A fitted model's guesses for real and hypothetical materials

According to ML-r2SCAN+rVV10, Ba₉Hg₂Se₉ (Cmcm) has an E_form of -2.07 eV atom⁻¹.